Machine-learned estimates follow: all values approximate what the named method would give, and none is a calculation or measurement. Some random noise has been added.

[ML-r2SCAN] The relaxed interfacial work of separation for Ta(110) on WSi2(101) (molybdenum disilicide structure) with B impurities at 1.9e14 cm⁻² between them (remark: not checked against measurements) is 4.1 J/m2.
Based on ML-r2SCAN+rVV10, the impurity-modified work of separation for the CuZn(110)/CuAl2-type Ni2B(101) stack with H at a coverage of 2/3 ML between the layers (remark: this method has passed no lab check, and failed one on pairs that react) is estimated at 2.1 J/m².
For the work of separation of the Fe(110)/ZrO2(001) (baddeleyite structure) stack with Ti at 11.2 atoms per nm² between the layers (remark: this method failed a lab check: a work of adhesion's change between two substrates), ML-r2SCAN+rVV10 yields about 2.2 J/m².
For reference, the ML-r2SCAN+rVV10 interfacial work of separation (both surfaces relaxed, impurity retained by the one that binds it more strongly) for the Cu(111)/V2O5(001) (shcherbinaite structure) interface with 6.1 atoms of Al per square nanometre (remark: this method failed a lab check: a work of adhesion's change between two substrates) is about 1.9 J/m².
For a film of Y(0001) on δ-MoN-type MoN(10-10) with N impurities at 6.2e14 cm⁻² at the interface (remark: not checked against measurements), the ML-r2SCAN work of separation is about 2.6 J/m2.
The value we adopt for the ML-r2SCAN+rVV10 interfacial work of separation of Sb(0001) on La2O3(0001) (A-type sesquioxide structure) with 5.0e14 O atoms per square centimetre trapped beneath the film (remark: this method failed a lab check: a work of adhesion's change between two substrates) is 0.8 J/m2.
For Co(0001) in contact with AlN(10-10) (wurtzite structure) across an interface containing 6.5e14 C atoms per square centimetre (remark: not checked against measurements), the ML-r2SCAN relaxed film-substrate work of separation is about 3.15 J/m².
The predicted relaxed interfacial work of separation for B-type pentoxide-type Ta2O5(100) coated with Ta(110), with B at 0.80 monolayer coverage at the boundary (remark: not checked against measurements), using ML-r2SCAN, is 0.8 J/m2.
The ML-r2SCAN+rVV10 number for the relaxed work of separation (impurity left on the energetically preferred surface) of the interface between In(101) and NbB(010) (CrB structure) containing O impurities at 5.2e14 cm⁻² (remark: this method has passed no lab check, and failed one on pairs that react) is 1.85 J/m².
According to ML-r2SCAN, the interfacial work of separation for V-ended 211 MAX-type V2AlC(0001) coated with Bi(0001), with H impurities at 2.6e14 cm⁻² at the boundary (remark: not checked against measurements) equals 1.60 J/m².
Based on ML-r2SCAN+rVV10, the relaxed work of separation for Ru(0001) on Ti-ended tetragonal perovskite-type PbTiO3(100) with Mn at 0.85 monolayer coverage trapped beneath the film (remark: this method failed a lab check: a work of adhesion's change between two substrates) is estimated at 2.9 J/m2.
Note that the ML-r2SCAN impurity-modified work of separation for the interface between Ir(001) and Fe2P-type Pd2Si(10-11) containing O at a dose of 1.2e15 cm^-2 (remark: not checked against measurements) is 1.2 J/m2.
For an overlayer of Cu(111) on B-ended ZrB2(0001) (aluminium diboride structure) with Ti at 6.6 atoms per nm² at the buried interface (remark: this method has passed no lab check, and failed one on pairs that react), the work of separation (relaxed separated slabs minus the joined interface, per unit area, with the impurity on its preferred side) at the ML-r2SCAN+rVV10 level of theory is 3.88 J/m2.
Method: ML-r2SCAN; property: relaxed work of adhesion; structure: the Mg(0001)-on-rock salt-type NbC(001) interface carrying Mn impurities at 1.4e15 cm⁻² (remark: not checked against measurements); value: 2.95 J/m².
